## tetragonal VCuNaO4 [I-4, tetragonal]
ML-r2SCAN meta-GGA results
crystal density: 3.58 g/cc

## monoclinic Ta2Se5 [C2/c, monoclinic]
ML-r²SCAN+rVV10 results
crystal density: 7.83 g/cc

## monoclinic Sn2Sc3SbTe8 [C2/m, monoclinic]
ML-r2SCAN meta-GGA results
crystal density: 5.49 g/cc

## triclinic MoPr2B2O9 [P-1, triclinic]
ML-optB86b-vdW results
crystal density: 5.11 g/cc